formula; symmetry; method; plasma frequency ω_p [eV]
BaAg3Ga4; #123; ML-r2SCAN meta-GGA; 5.6
Lu6ON2; #12; ML-r2SCAN meta-GGA; 2.7
La2Mg4CoPt; #38; ML-r2SCAN meta-GGA; 2.6
NaTa2Se4; #44; ML-r²SCAN+rVV10; 2.2
CaPd6Ag6; #71; ML-r2SCAN meta-GGA; 4.7
HfMo6Se6; #12; ML-r²SCAN+rVV10; 1.4
Cs2Hg15Cd2; #166; ML-r2SCAN meta-GGA; 3.4
La4In10Sn3Ir3; #36; ML-r2SCAN meta-GGA; 2.3